These calculated values have been blurred a little, so none is exact

approximate HSE06 hybrid DFT gives the Ti-C pair (Ti_Hf–C_O) in o-HfO₂ (Pca2₁) a triple acceptor level (-3/-2) above Ev of 4.84 eV.

approximate HSE06 hybrid DFT gives Ta on Hf's site next to interstitial H in HfZrO4 (Pc) (an ordered alloy) (remark: some electrons of Ta_Hf–H_i(-3) may be the host's own; some electrons of Ta_Hf–H_i(-5) may be the host's own; Ta_Hf–H_i(-5) may not be converged) a transition level (-5/-3) below Ec of 0.2 eV.

approximate HSE06 hybrid DFT gives P on Si's site next to S on O's site in alpha-quartz SiO2 (P3221) a complex binding energy for neutral defects (> 0 is attractive) of 0.33 eV.

approximate HSE06 hybrid DFT predicts that the F-C pair (F_N–C_Ga) in hexagonal GaN (remark: the host may rearrange around C_Ga–F_N(-1); at or just beyond a band edge in HSE06) has an acceptor level (-1/0) above Ev of 3.67 eV.

approximate HSE06 hybrid DFT predicts that N on O's site next to interstitial Cu in alpha-Al2O3 (R-3c) has a complex binding energy for N_O (q = +1) + Cuᵢ (q = +2) -> (N_O-Cuᵢ) (q = +3) (> 0 is attractive) of -0.21 eV.

approximate HSE06 hybrid DFT predicts that N on O's site next to Si on Ge's site in α-quartz GeO2 (P3121) has a complex binding energy for N_O (q = -1) + Si_Ge (q = 0) -> (N_O-Si_Ge) (q = -1) (> 0 is attractive) of -0.07 eV.

approximate HSE06 hybrid DFT predicts that the vacancy-B pair (v_Si–B_C) in beta-SiC (remark: B_C–v_Si(-1) can rearrange into a lower defect; v_Si can rearrange into a lower defect) has a complex binding energy for B_C (q = -1) + v_Si (q = 0) -> (B_C-v_Si) (q = -1) (> 0 is attractive) of 1.51 eV.

approximate HSE06 hybrid DFT predicts that the Sc-C pair (Sc_Zr–C_O) in m-ZrO₂ has a complex binding energy for neutral defects (> 0 is attractive) of 2.86 eV.